Estimates, from a fitted model

ML-estimated melting point [K]
Sr₂HfNi₂Rh₄, 1488
TaAl₂, 1994
Ho₂₆In₉Ni₈, 1249
Ti₃P₄ (space group C2/m), 1698
CoF₅ (space group I4/m), 335
Zn₀.₉₈₆Te₀.₇₅₅Sb₀.₂₃₃₁Fe₀.₀₂₅₉, 1306
Cs₂Se, 919
PtSbRh₂, 1626
TcF₄, 685
Sc₈Ni₃Ge₂Te₁₁, 1506
KHf₂N₃, 2289
Cd₂Si, 854
LaSe₁₃, 647
HfMo₂C₃, 2857
Pd₀.₈₅Ga₀.₁₅, 1443
AsBr₃O, 334
NaBaAs, 1372
AlCo₂PN₄, 1799
Nb₀.₇₅₂₂B₂I₀.₁₃₂₈, 2900
Mg₃Pt₅, 1741
LiFe₂Co₄ReO₁₂, 1426
Cd₂SbBr, 802
NdNbP₃, 1772
TeH₄, 212